Surrogate-model predictions

With ML-r2SCAN+rVV10, we obtain for P6/mmm CoSn(10-10) deposited on Im-3m Na(111) an interface separation energy of 1.26 J/m2.

Calculations on Fm-3m Co2MnSi(111) deposited on Pm-3m TiRu(111) with ML-r2SCAN+rVV10 yield an interface separation energy of 4.45 J/m2.

Calculations on Pm-3m HfIr3(111) deposited on Fm-3m Rb2Se(111) with ML-r2SCAN+rVV10 (remark: this method failed a lab check: work of separation) yield an interface separation energy of 1.01 J/m2.

Calculations on R32 Ni3S2(01-12) deposited on F-43m ZnSe(110) with ML-r2SCAN+rVV10 (remark: this method failed a lab check: work of separation) yield an interface separation energy of 1.21 J/m2.

With ML-r2SCAN+rVV10, we obtain for Pm-3n Nb3Ge(111) deposited on P-3m1 SrZn2P2(0001) (remark: this method failed a lab check: work of separation) an interface separation energy of 2.84 J/m2.

With ML-r2SCAN+rVV10, we obtain for Pm-3m HoTl(111) deposited on Fm-3m LiBr(100) (remark: this method failed a lab check: work of separation) an interface separation energy of 0.46 J/m2.

With ML-r2SCAN+rVV10, we obtain for the CoSi2(111) (fluorite type)/Pt3Sn(111) interface (remark: this method has passed no lab check, and failed one on pairs that react) a work of interfacial separation per unit area of 3.25 J/m2.

With ML-r2SCAN+rVV10, we obtain for I4/mmm WSi2(110) deposited on Fm-3m Ir(111) an interface separation energy of 5.45 J/m2.

Calculations on R-3m PdCoO2(0001) deposited on R-3m YOF(0001) with ML-r2SCAN+rVV10 (remark: this method failed a lab check: work of separation) yield an interface separation energy of 0.91 J/m2.

With ML-r2SCAN+rVV10, we obtain for Pnnm CuSe2(010) deposited on I-42m Cu2HgGeS4(110) (remark: this method failed a lab check: work of separation) an interface separation energy of 0.61 J/m2.

Calculations on Fm-3m LuS(100) deposited on Fd-3m LaNi2(111) with ML-r2SCAN+rVV10 yield an interface separation energy of 1.34 J/m2.

With ML-r2SCAN+rVV10, we obtain for P3121 GeO2(10-11) deposited on P2/c MgWO4(110) an interface separation energy of 1.41 J/m2.

With ML-r2SCAN+rVV10, we obtain for Pbcn FeAl3Si2(100) on C2/m Ga2O3(100) (remark: this method failed a lab check: work of separation) an interface separation energy of 0.95 J/m2.

Calculations on Fm-3m SnTe(110) deposited on Cmc21 Ag2GeS3(110) with ML-r2SCAN+rVV10 yield an interface separation energy of 0.38 J/m2.

With ML-r2SCAN+rVV10, we obtain for R-3m Sb(0001) deposited on Pmn21 Ag3AsS4(010) (remark: this method failed a lab check: work of separation) an interface separation energy of 0.38 J/m2.

With ML-r2SCAN+rVV10, we obtain for Fd-3m YPt2(110) deposited on I-43d Bi4Ge3O12(110) (remark: this method failed a lab check: work of separation) an interface separation energy of 2.59 J/m2.

With ML-r2SCAN+rVV10, we obtain for Fm-3m HoTe(100) on Pnnm FeAs2(010) (remark: this method failed a lab check: work of separation) an interface separation energy of 1.14 J/m2.

With ML-r2SCAN+rVV10, we obtain for R-3m RbNdSe2(10-11) on P21/c HfO2(10-1) an interface separation energy of 0.88 J/m2.

Calculations on Fm-3m La(100) deposited on Fm-3m Th(111) with ML-r2SCAN+rVV10 yield an interface separation energy of 1.95 J/m2.

With ML-r2SCAN+rVV10, we obtain for P6322 Ni3N(0001) on R-3m Bi4Te3(10-14) (remark: this method failed a lab check: work of separation) an interface separation energy of 2.35 J/m2.

Calculations on Pm-3m Ti3AlN(110) deposited on Fm-3m Al(100) with ML-r2SCAN+rVV10 yield an interface separation energy of 3.71 J/m2.

Calculations on P21/c Co2Al9(101) on P6/mmm ThNi2(0001) with ML-r2SCAN+rVV10 yield an interface separation energy of 4.27 J/m2.

With ML-r2SCAN+rVV10, we obtain for Pm-3m LuPd(100) deposited on P63/m Nb3S4(11-20) an interface separation energy of 2.32 J/m2.

With ML-r2SCAN+rVV10, we obtain for Fm-3m ZrO2(111) deposited on Cmcm CaSO4(100) an interface separation energy of 0.85 J/m2.